Learned estimates of DFT results (not simulated directly):

[ML-DFT-r2SCAN] Y4TlMoN4 (Cm), (20-1) surface: WF = 3.06 eV